Estimated by a model fitted to DFT

| Compound | Method | Remark | Work of separation (WoS) [J/m2] |
|---|---|---|---|
| P63/mmc CrSb(0001) on P-3m1 MgBr2(0001) | ML-predicted r2SCAN+rVV10 | this method failed a lab check: work of separation | 0.32 |
| Pnma Cr3C2(001) on P-62m TaN(10-11) | ML-predicted r2SCAN+rVV10 | - | 4.11 |
| hexagonal PtSb(10-10)/δ-Ni2Si(101) interface | ML-predicted r2SCAN+rVV10 | - | 2.1 |
| C40 TaGe2(10-10)/rhombohedral MgCN2(01-12) interface | ML-predicted r2SCAN+rVV10 | this method failed a lab check: work of separation | 1.22 |